Machine-learning estimates, not calculations

Au on C's site next to F on C's site in 4H-SiC (P63mc) was studied in surrogate hybrid DFT (HSE06) (remark: shallow levels aren't counted), where its E_c − ε(+/2+) equals 2.08 eV.
Within ML-estimated hybrid DFT (HSE06), the Sr_Mg–Y_Mg complex in magnesium oxide (Fm-3m, No. 225) (remark: shallow levels aren't counted) is found to have an E_c − ε(-/0) of 0.15 eV.
Within ML-hybrid DFT (HSE06), interstitial Mn next to interstitial N in monoclinic HfO2 (P21/c) (remark: shallow levels aren't counted) is found to have an E_c − ε(3+/4+) of 4.32 eV.